- Cr2Mn6Pb7SrO23 (space group P1): ML-r2SCAN+U predicted lowest direct bandgap 0.75 eV
- Ga2OSe2 (space group I41md): ML-r2SCAN+rVV10 predicted lowest direct bandgap 2.20 eV
- Sb2O2S (space group P-3m1): ML-GW (G0W0 from r2SCAN) predicted lowest direct bandgap 2.74 eV
- Mg2Ca3O5 (space group Immm): ML-HSE predicted lowest direct bandgap 5.43 eV
- GaMn2VO6 (space group R3): ML-r2SCAN+U predicted lowest direct bandgap 1.18 eV
- HfRb2O3 (space group F-43m): ML-r²SCAN predicted lowest direct bandgap 3.99 eV
- Al4TeO7 (space group Cc): ML-HSE predicted lowest direct bandgap 3.73 eV
- C5H2Cl2N4 (space group P212121): ML-r2SCAN+rVV10 predicted lowest direct bandgap 3.51 eV
- ZnNa2LiF5 (space group Immm): ML-r²SCAN predicted lowest direct bandgap 5.77 eV
- Hg2Au2SeS (space group P21): ML-optB86b-vdW predicted lowest direct bandgap 1.04 eV
- LiZn2AlTe4 (space group I-42m): ML-r2SCAN+rVV10 predicted lowest direct bandgap 2.23 eV
- Fe6Ni3TeO15 (space group R32): ML-r2SCAN+U predicted lowest direct bandgap 2.14 eV